Predictions of a model fitted to DFT for materials that may not exist (not simulated directly)

Formula  Space group  Functional  Refractive index
AuBiO₂  Immm  ML-HSE06 hybrid DFT  2.5